Machine-learning estimates, not calculations

orthorhombic disilicon dinitride oxide (space group Cmc21), diffusion of interstitial Bi, q = -1 by estimated hybrid DFT (HSE06) => migration barrier 1.03 eV
cubic yttrium oxide (space group Ia-3), pair made of Te incorporated on the O sublattice and Ca incorporated on the Y sublattice by surrogate hybrid DFT (HSE06) => binding energy (positive if they attract) (Ca_Y(0) + Te_O(+4) → Ca_Y–Te_O(+4)) 1.78 eV
wurtzite GaN (space group P63mc), La on Ga's site next to Sc on Ga's site by ML-hybrid DFT (HSE06) => binding energy (positive if they attract) (La_Ga(0) + Sc_Ga(0) → La_Ga–Sc_Ga(0)) 0.03 eV
rhombohedral perovskite lanthanum aluminate, pair made of C at an interstitial site and Ge incorporated on the La sublattice by ML-predicted hybrid DFT (HSE06) => binding energy (positive if they attract) (Ge_La(-1) + C_i(-2) → Ge_La–C_i(-3)) 1.73 eV
wurtzite BeO (space group P63mc), Li on Be's site next to interstitial Cl by ML-hybrid DFT (HSE06) => binding energy (positive if they attract) (Li_Be(0) + Cl_i(+2) → Li_Be–Cl_i(+2)) 1.24 eV
alpha-Al2O3 (space group R-3c), Ta on Al's site next to interstitial Cu by estimated hybrid DFT (HSE06) => binding energy (positive if they attract) (Ta_Al(+2) + Cu_i(+1) → Ta_Al–Cu_i(+3)) -0.43 eV
ordered Hf0.5Zr0.5O2 (space group Pc), pair made of Cr at an interstitial site and C at an interstitial site, an ordered alloy by ML-hybrid DFT (HSE06) => binding energy (positive if they attract) (between neutral defects) 1.59 eV
cuprite cuprous oxide (space group Pn-3m), diffusion of interstitial Pt, q = +1 by ML-estimated hybrid DFT (HSE06) => migration barrier 0.83 eV
β-silicon nitride (space group P63/m), pair made of Zr incorporated on the Si sublattice and C incorporated on the Si sublattice by ML-predicted hybrid DFT (HSE06) => binding energy (positive if they attract) (C_Si(-2) + Zr_Si(0) → C_Si–Zr_Si(-2)) 1.83 eV
ZnO (space group P63mc), Co migration by the interstitial mechanism, wurtzite, charge 0 by ML-estimated hybrid DFT (HSE06) => migration barrier 0.47 eV
zinc-blende cadmium telluride (space group F-43m), vacancy-assisted diffusion of substitutional C on Te sites, q = 0 by ML-predicted DFT (r2SCAN) => migration barrier 1.61 eV
w-aluminum nitride, pair made of Zr incorporated on the Al sublattice and As incorporated on the N sublattice by estimated hybrid DFT (HSE06) => binding energy (positive if they attract) (between neutral defects) 0.41 eV
antiferrodistortive strontium titanate, pair made of Sc incorporated on the Ti sublattice and C incorporated on the Sr sublattice by ML-predicted hybrid DFT (HSE06) (remark: shallow levels aren't counted) => transition level above valence band (+1/-1) 2.37 eV
periclase (magnesium oxide), pair made of Fe at an interstitial site and As incorporated on the Mg sublattice by ML-estimated hybrid DFT (HSE06) (remark: shallow levels aren't counted) => transition level above valence band (+4/+3) 1.57 eV
monoclinic gallium oxide, pair made of Sc incorporated on the Ga sublattice and Be incorporated on the Ga sublattice by ML-estimated hybrid DFT (HSE06) => binding energy (positive if they attract) (Be_Ga(0) + Sc_Ga(0) → Be_Ga–Sc_Ga(0)) 0.09 eV
zinc-blende InP (space group F-43m), Cl on P's site next to a vacancy of P by ML-estimated hybrid DFT (HSE06) => binding energy (positive if they attract) (between neutral defects) 1 eV
hexagonal lanthanum oxide (space group P-3m1), pair made of S incorporated on the O sublattice and Nb incorporated on the La sublattice by ML-predicted hybrid DFT (HSE06) (remark: shallow levels aren't counted) => transition level below conduction band (+4/+2) 3.49 eV
alpha-quartz silica, pair made of Na at an interstitial site and F incorporated on the O sublattice by surrogate hybrid DFT (HSE06) (remark: shallow levels aren't counted) => transition level above valence band (+2/0) 3.79 eV
2H-tungsten diselenide, pair made of Ge incorporated on the W sublattice and Ga incorporated on the W sublattice by ML-predicted hybrid DFT (HSE06) (remark: shallow levels aren't counted) => transition level above valence band (-2/-3) 0.96 eV
alpha-tin monoxide, pair made of Mg incorporated on the Sn sublattice and Cd incorporated on the Sn sublattice by estimated hybrid DFT (HSE06) => binding energy (positive if they attract) (Fermi level at the valence band's top) 0.2 eV
monoclinic ZrO2 (space group P21/c), Nb on Zr's site next to interstitial Zr by estimated hybrid DFT (HSE06) (remark: shallow levels aren't counted) => transition level below conduction band (+1/0) 0.87 eV
cubic BAs (space group F-43m), In on B's site next to Mg on B's site by ML-estimated hybrid DFT (HSE06) => binding energy (positive if they attract) (In_B(0) + Mg_B(-1) → In_B–Mg_B(-1)) -0.1 eV
zinc-blende gallium arsenide (space group F-43m), pair made of P incorporated on the As sublattice and N incorporated on the As sublattice by ML-estimated hybrid DFT (HSE06) => binding energy (positive if they attract) (between neutral defects) -0.02 eV
zircon-type hafnium silicate, pair made of a Si-on-Hf antisite and C incorporated on the Hf sublattice by ML-estimated hybrid DFT (HSE06) (remark: shallow levels aren't counted) => transition level above valence band (+2/+1) 0.58 eV